Machine-learning estimates, not calculations

ML-predicted r2SCAN+rVV10 run on P42/nmc Nb4O5(101) on Pnma IrSi(101) finished: work of separation = 2.74 J/m²
ML-predicted r2SCAN+rVV10 run on R-3 BiI3(0001) on Fm-3m Ar(111) finished: work of separation = 0.12 J/m²
ML-predicted r2SCAN+rVV10 run on lanthanum(001) on molybdenum monocarbide (10−10) (remark: this method has passed no lab check, and failed one on pairs that react) finished: work of separation = 3.63 J/m²
ML-predicted r2SCAN+rVV10 run on I41md tantalum phosphide (001)/P4/nmm BaHfN2(001) interface (remark: this method failed a lab check: work of separation) finished: work of separation = 1.66 J/m²
ML-predicted r2SCAN+rVV10 run on P63/mmc zinc(10-10)/P63/mmc molybdenum disulfide (0001) interface (remark: this method failed a lab check: work of separation) finished: work of separation = 0.4 J/m²
ML-predicted r2SCAN+rVV10 run on Pa-3 palladium diantimonide (110)/R-3m CuRhO2(10-14) interface (remark: this method failed a lab check: work of separation) finished: work of separation = 1.88 J/m²
ML-predicted r2SCAN+rVV10 run on P63/mmc holmium(10-10)/P-3m1 magnesium bromide (0001) interface (remark: this method failed a lab check: work of separation) finished: work of separation = 0.39 J/m²
ML-predicted r2SCAN+rVV10 run on Pm-3m Cu3Au(100) on Pm-3m Mg3NF3(100) (remark: this method failed a lab check: work of separation) finished: work of separation = 1.31 J/m²
ML-predicted r2SCAN+rVV10 run on C2/m arsenic telluride (001)/I41/amd calcium chromate (100) interface finished: work of separation = 0.28 J/m²
ML-predicted r2SCAN+rVV10 run on I4/mcm dimolybdenum boride (001)/P-421m barium tritelluride (001) interface (remark: this method failed a lab check: work of separation) finished: work of separation = 2.92 J/m²
ML-predicted r2SCAN+rVV10 run on P63/mmc Pt2Si3(0001) on R3m NiS(02-21) finished: work of separation = 1.73 J/m²
ML-predicted r2SCAN+rVV10 run on Pm-3m ZrRu(111)/R-3m SmSI(0001) interface (remark: this method failed a lab check: work of separation) finished: work of separation = 1.25 J/m²